# Machine-learning estimates for known or invented materials (not first-principles results)

With ML-HSE06 + spin-orbit coupling, we obtain for ZnS0.25Se0.75/Al0.5Ga0.5As on GaAs(001) (remark: this method failed a lab check) a hole barrier from the first layer into the second of -0.8 eV. Calculations on the intermetallic VNi4Al(13-1) surface (C2/m) with ML-r²SCAN yield a surface energy of 2.3 J/m2. With ML-r²SCAN, we obtain for glassy SiHfOxNy (Si:Hf = 81:19, O:N = 92:8) (remark: a learned potential made the glass) a static dielectric constant of 5.7. Calculations on glassy AlLaHfOxNy (Al:La:Hf = 49:42:9, O:N = 74:26) with ML-r²SCAN with HSE06's shift (remark: a learned potential made the glass; this method failed a lab check) yield an estimated Tauc gap of 4.0 eV. Calculations on GdAs (Fm-3m) with ML-GGA-PBEsol yield a shear modulus of 54 GPa. Calculations on CdBr2 (0001) [P6_3mc] on a GeSb2Te4 (0001) [R-3m] substrate with ML-r²SCAN+rVV10 with HSE06 band edges yield a valence offset (film less substrate) of -3.2 eV. Calculations on intermetallic Y5Zr2 (R-3m) with ML-r²SCAN yield a plasma frequency of 2.3 eV. Calculations on BaIrZn (Pnma) with ML-r²SCAN yield an estimated band gap of 0.0 eV. With ML-r²SCAN+rVV10, we obtain for the interface between Pt3Sn (111) and LaPO4 (010) (remark: this method failed a lab check) a work of separation of 0.6 J/m². Calculations on amorphous Sn73Ga12Zn9P6 oxide with ML-r²SCAN with HSE06's shift (remark: a learned potential made the glass; this method failed a lab check) yield an estimated Tauc gap of 2.4 eV. Calculations on a (101) slab of lithium cadmium gallium sulfide (LiCd2GaS4) (Pmn2_1) (from the bulk band edges) with ML-r²SCAN yield an ionization potential of 6.4 eV. With ML-HSE06, we obtain for N on Au's site in AuAl7N8 (Cm) (remark: further charges may be stable) a transition level above valence band (+1/0) of 1.0 eV.